Neural-network predictions for real and hypothetical materials (not calculations):

[ML-HSE06 + spin-orbit coupling] junction between InP and In0.0625Al0.9375As0.875Sb0.125 (substrate: GaAs(001)) (remark: this method failed a lab check): VBM of InP relative to In0.0625Al0.9375As0.875Sb0.125 = -0.10 eV
[ML-HSE06 + spin-orbit coupling] junction between In0.9375Al0.0625As0.875P0.125 and GaAsSb (Sb fraction 0.6875) (substrate: GaAs(001)) (remark: this method failed a lab check): VBM of In0.9375Al0.0625As0.875P0.125 relative to GaAs0.3125Sb0.6875 = -0.61 eV
[ML-HSE06 + spin-orbit coupling] Hg0.25Cd0.75S/In0.625Ga0.375As on In0.25Ga0.75As(110) (remark: this method failed a lab check): VBM of Hg0.25Cd0.75S relative to In0.625Ga0.375As = -1.23 eV
[ML-HSE06 + spin-orbit coupling] Al0.8125Ga0.1875As/In0.6875Ga0.3125P on InP(001) (remark: this method failed a lab check): VBM of Al0.8125Ga0.1875As relative to In0.6875Ga0.3125P = 0.06 eV
[ML-HSE06 + spin-orbit coupling] junction between AlAsSb (Sb fraction 0.4375) and InP (substrate: InP(001)) (remark: this method failed a lab check): VBM of AlAs0.5625Sb0.4375 relative to InP = 0.40 eV
[ML-HSE06 + spin-orbit coupling] Zn0.6875Cd0.3125Se/InP on InP(001) (remark: this method failed a lab check): VBM of Zn0.6875Cd0.3125Se relative to InP = -0.31 eV
[ML-HSE06 + spin-orbit coupling] junction between In0.125Al0.25Ga0.625Sb and InAlP (In fraction 0.5625) (substrate: AlSb(001)) (remark: this method failed a lab check): VBM of In0.125Al0.25Ga0.625Sb relative to In0.5625Al0.4375P = 0.76 eV
[ML-HSE06 + spin-orbit coupling] junction between In0.8125Ga0.1875As0.5P0.5 and Al0.5625Ga0.4375As0.125Sb0.875 (substrate: InP(001)) (remark: this method failed a lab check): VBM of In0.8125Ga0.1875As0.5P0.5 relative to Al0.5625Ga0.4375As0.125Sb0.875 = -0.72 eV